ML estimates for known or invented materials (not simulated directly):

Fr₂TlSn₂Cl₇ in I4/mmm, #139 | ML-r²SCAN+rVV10 shifted to the HSE06 gap | estimated E_onset − Eg 0.000 eV
Cs₃TlSb₂ in Ibam, #72 | ML-r²SCAN+rVV10 shifted to the HSE06 gap | estimated E_onset − Eg 0.229 eV
RhGaP₂O₈ in P222, #16 | ML-r²SCAN+rVV10 shifted to the HSE06 gap | estimated E_onset − Eg 0.085 eV
CsAs3O6(TeO3)2 in Pmm2 | ML-r²SCAN shifted to the HSE06 gap | estimated E_onset − Eg 0.392 eV
SrLuCrO₄ in I4mm, #107 | ML-r²SCAN+U shifted to the HSE06 gap | estimated E_onset − Eg 0.567 eV
Sr₂Ag₅BiS₆ in C2/m, #12 | ML-r²SCAN shifted to the HSE06 gap | estimated E_onset − Eg 0.384 eV
Dy₉S₈F₁₁ in P6₃/mmc, #194 | ML-r²SCAN+rVV10 shifted to the HSE06 gap (remark: 4f levels left out) | estimated E_onset − Eg 0.403 eV
CuCrHfS₄ in P2, #3 | ML-r²SCAN+rVV10 shifted to the HSE06 gap | estimated E_onset − Eg 0.222 eV
Ta₃TeBr₆Cl in P3m1, #156 | ML-r²SCAN+rVV10 shifted to the HSE06 gap | estimated E_onset − Eg 0.012 eV
Sr₂CeCu₂GaO₇ in Ima2, #46 | ML-r²SCAN shifted to the HSE06 gap | estimated E_onset − Eg 0.332 eV
RbAlPo₂ in I4/mcm, #140 | ML-r²SCAN shifted to the HSE06 gap + SOC | estimated E_onset − Eg 0.452 eV
Na₃H₁₁C₆N₁₂O₅ in Pbca, #61 | ML-r²SCAN+rVV10 shifted to the HSE06 gap | estimated E_onset − Eg 0.058 eV